Machine-learning estimates, not calculations

With ML-predicted r2SCAN+rVV10, we obtain for P-3m1 Ta2C(0001) on P63/m LaBr3(11-20) (remark: this method failed a lab check: work of separation) a work of separation per unit area of 0.7 J m⁻². With ML-predicted r2SCAN+rVV10, we obtain for I41/amd YSi2(001) on Fm-3m ScAs(100) a work of separation per unit area of 1.2 J m⁻². With ML-predicted r2SCAN+rVV10, we obtain for digallium pentatelluride (100) [I4/m] on a strontium metaantimonate (101̄1) [P3̄1m] substrate a work of separation per unit area of 0.4 J m⁻². With ML-predicted r2SCAN+rVV10, we obtain for Im-3m Nb(111) on I4/mcm Ta2Ni(101) a work of separation per unit area of 5.3 J m⁻². Calculations on ytterbium (100) [Fm3̄m] on a lithium fluoride (100) [Fm3̄m] substrate with ML-predicted r2SCAN+rVV10 (remark: this method failed a lab check: work of separation) yield a work of separation per unit area of 0.4 J m⁻². Calculations on YGe₃ (010) [Cmcm] on a carbon (100) [Fd3̄m] substrate with ML-predicted r2SCAN+rVV10 (remark: this method failed a lab check: work of separation) yield a work of separation per unit area of 4.7 J m⁻². With ML-predicted r2SCAN+rVV10, we obtain for P63/mmc Er(0001) on P63mc PbI2(0001) [4H polytype] (remark: this method failed a lab check: work of separation) a work of separation per unit area of 1.4 J m⁻². Calculations on LiAlGe (110) [F4̄3m] on a tricalcium tungstate (001) [P2₁/c] substrate with ML-predicted r2SCAN+rVV10 yield a work of separation per unit area of 1.2 J m⁻². Calculations on Fm-3m Ag(100) on P3121 GeO2(01-11) with ML-predicted r2SCAN+rVV10 (remark: this method failed a lab check: work of separation) yield a work of separation per unit area of 1.8 J m⁻². Calculations on thorium(IV) nitride (0001) [R3̄m] on an AlInP₂ (100) [P4̄m2] [zincblende (110)] substrate with ML-predicted r2SCAN+rVV10 yield a work of separation per unit area of 1.7 J m⁻². Calculations on ScPt (110) [Pm3̄m] on a TiIr₃ (100) [Pm3̄m] substrate with ML-predicted r2SCAN+rVV10 yield a work of separation per unit area of 4.2 J m⁻². With ML-predicted r2SCAN+rVV10, we obtain for Sr(001) on Mo2N(100) (anti-anatase structure) (remark: this method has passed no lab check, and failed one on pairs that react) an interface separation energy of 1.5 J m⁻². With ML-predicted r2SCAN+rVV10, we obtain for Nb₄N₅ (001) [I4/m] on a magnesium fluoride (100) [P4₂/mnm] substrate (remark: this method failed a lab check: work of separation) a work of separation per unit area of 1 J m⁻². Calculations on Ba₃As₂O₈ (0001) [R3̄m] on a ceria (111) [Fm3̄m] substrate with ML-predicted r2SCAN+rVV10 yield a work of separation per unit area of 0.4 J m⁻². Calculations on Fm-3m Al(111) on P63/mcm Hf5Si3(10-10) with ML-predicted r2SCAN+rVV10 yield a work of separation per unit area of 3.4 J m⁻². Calculations on ruthenium aluminide (100) [Pm3̄m] on a calcium pyrotantalate (100) [Fd3̄m] substrate with ML-predicted r2SCAN+rVV10 (remark: this method failed a lab check: work of separation) yield a work of separation per unit area of 1.4 J m⁻².